Learned estimates of DFT results for real and hypothetical materials (not first-principles results)

We ran ML-r2SCAN with HSE06's shift on glassy Al₀.₆₃Si₀.₂Hf₀.₁₇O₁.₆₉ (remark: a learned potential made the glass; this method failed a lab check) and found that its predicted Tauc gap is 6.07 eV.
When CdBeS2 (I-42d) is calculated with ML-r2SCAN, quasi-harmonic to first order, the mean linear thermal expansion at 300 K by r2SCAN is 7.0 10⁻⁶/K.
When the (011) surface of CsCuTe (Pmma) (from the bulk band edges) is calculated with ML-HSE06, the ionization potential is 3.79 eV.
When glassy Te₀.₅₅Ga₀.₄₅ is calculated with an ML model of a learned potential, the density is 5.04 g/cm³.
We ran ML-r2SCAN+rVV10 with HSE06 band edges on Ba₂ZrS₄(001) (I4/mmm) with a Ni₃C(01-12) (R-3c) overlayer (remark: this method failed a lab check) and found that its electron barrier is -0.63 eV.
We ran ML-HSE06 on a learned potential's paths on Al migration by the vacancy mechanism in Al2AsP (P-4m2) (charge: 3, path: the easiest) and found that its migration barrier is 1.67 eV.
We ran ML-r²SCAN on Ba3Pd4In4 (Immm) and found that its formation energy is -0.66 eV/atom.
We ran ML-r²SCAN on the (110) face of Cd₂MgSe₂S (Cmc2₁) and found that its ionization potential is 6.43 eV.
We ran ML-r²SCAN on the (113) face of RuGe (C2/m) and found that its work function is 4.77 eV.
We ran ML-r2SCAN+rVV10 with HSE06 band edges on the point defect N_O in Bi₂O₂Se (C2/c) (at the chemical potential limit most favorable to the defect) (remark: further charges may be stable) and found that its formation energy with Fermi level in mid gap is 2.71 eV.
When NaSbO₃/CaSnO₃ (substrate: La₀.₅Bi₀.₅Ga₀.₇₅Sc₀.₂₅O₃(001)) is calculated with an ML model of a dielectric-dependent hybrid with spin–orbit coupling (remark: this method failed a lab check), the electron barrier from the first layer into the second is 1.78 eV.
When Mo₂O₅ (Pc) is calculated with ML-HSE06, on the structure from r2SCAN+U, the electronic permittivity is 7.03.
When ScBS3 (R-3) is calculated with ML-r²SCAN, the predicted band gap is 1.78 eV.
We ran ML-r2SCAN with HSE06 band edges on the point defect Al_Si in BaSiO₃ (Pm-3m) (remark: further charges may be stable) and found that its transition level above valence band (+1/0) is 0.30 eV.
We ran ML-RPBE on the (40-41) face of VAlMg₂O₆ (R3) and found that its adsorption energy of OH by RPBE is 0.85 eV.
We ran ML-r²SCAN on Ni3Si on AlP(001) and found that its interface energy is 1.18 J/m².